* rhombohedral Cs₂F₃K [No. 146]: ML-r2SCAN and r2SCAN+rVV10 low-frequency dielectric constant 7.5